Estimates from a network trained on simulations for possibly hypothetical materials

We ran an ML model of a dielectric-dependent hybrid+SOC on the BaTiO3/KTa0.5Nb0.5O3 heterojunction on SrTiO3(001) (remark: this method failed a lab check) and found that its electron barrier from the first layer into the second is -0.28 eV.
We ran ML-r²SCAN on Er1 Tl3 (space group Pm-3m) and found that its shear modulus is 16.9 GPa.